Machine-learning estimates, not calculations

Within ML-predicted r²SCAN+rVV10, a film of Ga(100) on YGe(010) is found to have a work of separation of 1.91 J/m2.